Surrogate-model predictions

According to ML-estimated HSE06, a single Co interstitial adjacent to a vacant O site in monoclinic HfO2 (remark: shallow levels aren't counted) has a 0/-1 thermodynamic level (from VBM) of 4.85 eV.